Formula, Symmetry, Functional, Result
rhombohedral CaSi2O5, R-3, ML-HSE06, electronic permittivity 2.97
triclinic vanadium titanium oxide (V3Ti9O20), P1, ML-HSE06, electronic permittivity 6.74
monoclinic SbInS, C2/m, ML-r2SCAN and r2SCAN+rVV10, electronic permittivity 8.6
Cd3Ti2O7, Cmc21, "ML-HSE06, on the structure from r2SCANh", electronic permittivity in HSE06 5.40
Ca3AlN3, P63/m, "ML-HSE06, on the structure from r2SCAN", electronic permittivity in HSE06 4.99
CsLuSe2, R-3m, ML-r2SCAN and r2SCAN+rVV10, electronic permittivity 5.18
tetragonal lanthanum yttrium gallium oxide (LaY2GaO6), P4/n, ML-HSE06, electronic permittivity 3.92
orthorhombic thallium tin hafnium fluoride (TlSnHfF7), Cmcm, ML-r2SCAN, electronic permittivity by r2SCAN 2.91